ML estimates for materials that may not exist (not first-principles results).

At the ML-r2SCAN+rVV10 with HSE06 band edges level, Li(110) on LaScO3(010) (orthorhombic perovskite structure) shows a ΦBn of 1.60 eV.
At the ML-r2SCAN+rVV10 level, Sb0.34Se0.33Te0.33 glass (remark: a learned potential made the glass) shows an energy of formation from the elements of -0.08 eV/atom.
According to ML-r²SCAN, MgIrPdAl [F-43m] has an electrical resistivity at 300 K of 6.4 micro-ohm cm.
At the ML-r²SCAN level, MnNi3Si4Y2 [P-4m2, no. 115] shows an unscreened plasma frequency of 3.24 eV.
At the ML-r²SCAN level, NNbZr [P4/nmm, no. 129] shows a shear modulus of 100 GPa.
According to ML-r²SCAN, IrLa8Pd2Ru [P2/m, no. 10] has a ΔEf of -0.51 eV/atom.
According to ML-r2SCAN+rVV10, Cs3Au3Bi2 [R-3m] has an average electron effective mass of 0.31 m_0.
At the ML-r2SCAN+rVV10 level, Cd6ClGdH14N10O7 [P-1, no. 2] shows a ΔEf of -0.70 eV/atom.